{"compound": "monolayer SnS2 on Cu(111)", "method": "ML-r2SCAN+rVV10 with HSE06 band edges", "remark": "this method failed a lab check", "φBn [eV]": 0.25}
{"compound": "amorphous Hf77Ta7Ni10Ge6", "method": "ML-r²SCAN", "remark": "a learned potential made the glass", "density [g/cm3]": 13.53}
{"compound": "Pn-3m Cu2O(110) with a C2/m AlWO4(20-1) overlayer", "method": "ML-r2SCAN+rVV10", "remark": "this method failed a lab check", "work of separation [J/m²]": 1.08}
{"compound": "(ZrO2)0.54(MgO)0.46 glass", "method": "ML-r2SCAN+rVV10", "remark": "a learned potential made the glass", "density [g/cm3]": 4.60}